"P₂Ir₂Se₇","ML-estimated bulk modulus","44.7 GPa"

"ZnGa3","ML-estimated volume per atom V₀","18.65 Å³"